Approximate values: calculated results with some random noise added.

The binding energy (positive if they attract) (between neutral defects) for F on C's site next to Mg on Si's site in 4H-SiC (P63mc), according to approximate hybrid DFT (HSE06), is about 5.3 eV.
The predicted binding energy (positive if they attract) (between neutral defects) for a Ca_{Hf}-W_{Hf} pair in baddeleyite-type hafnium dioxide (remark: the host may rearrange around Ca_Hf(0)), using approximate hybrid DFT (HSE06), is 5.3 eV.
We consider a F_{O}-V_{O} pair in wurtzite beryllia, for which the approximate hybrid DFT (HSE06) binding energy (positive if they attract) (between neutral defects) is about 1.80 eV.
For Ga on Al's site next to Si on Al's site in theta-Al2O3 (C2/m), the binding energy (positive if they attract) (between neutral defects) expected from approximate hybrid DFT (HSE06) is about 0.56 eV.
In this work, the binding energy (positive if they attract) (between neutral defects) for a Ca_{Ga}-V_{Ga} pair in monoclinic gallia (remark: Ca_Ga–v_Ga(0) can rearrange into a lower defect; Ca_Ga–v_Ga can rearrange into a lower defect; v_Ga can rearrange into a lower defect) at the approximate hybrid DFT (HSE06) level is 2.5 eV.
Next is a Hf_{Al}-Si_{Al} pair in corundum (aluminium oxide), where approximate hybrid DFT (HSE06) puts the binding energy (positive if they attract) (between neutral defects) at about 2.69 eV.
For the binding energy (positive if they attract) (between neutral defects) for a P_{C}-Si_{C} pair in 4H-carborundum (P63mc, no. 186), the approximate hybrid DFT (HSE06) value is about -0.3 eV.
The table lists the approximate hybrid DFT (HSE06) binding energy (positive if they attract) (between neutral defects) for an Y_{Hf}-Zr_{Hf} pair in baddeleyite-type hafnium dioxide as 0.01 eV.
This section concerns a V_{Ga}-H_{i} pair in indium gallium zinc oxide (P2/m, no. 10, ordered alloy) (remark: the host may rearrange around v_Ga–H_i(0); the host may rearrange around v_Ga(0); v_Ga can rearrange into a lower defect), whose binding energy (positive if they attract) (between neutral defects) in approximate hybrid DFT (HSE06) is about 3.04 eV.
